Properties predicted by machine learning.

Ti₂InN(0001) (P6₃/mmc) on top of InVO₄(001) (Cmcm), fit 2
functional: ML-r2SCAN+rVV10 with HSE06 band edges
remark: this method failed a lab check
Schottky barrier height for electrons: 0.62 eV

amorphous Zr84Si16 oxide
functional: ML-r2SCAN+rVV10
remark: a learned potential made the glass
density (d): 5.02 g cm⁻³

MgBe3GeN4 (P3m1)
functional: ML-r²SCAN
ε_s: 12.4

(0001)-oriented BaZrAl₅Zn₂Ni₂ surface (P3̄m1, No. 164)
functional: ML-r²SCAN
surface energy γ: 0.70 J m⁻²

B₉Br₉ClN₂O₂ (P1̄, No. 2)
functional: ML-r2SCAN+rVV10
B_0: 13.7 GPa

Rb2TeBr6 (I4/m)
functional: ML-r2SCAN+rVV10
valence-band hole effective mass: 1.63 m₀

Ba₅Pt₂Zn₅ (C2/m, No. 12)
functional: ML-r²SCAN
modulus of rigidity: 10.6 GPa

K₅Ba₄SrTaP₇ (Cc, No. 9)
functional: ML-r2SCAN+rVV10
estimated bandgap: 0.03 eV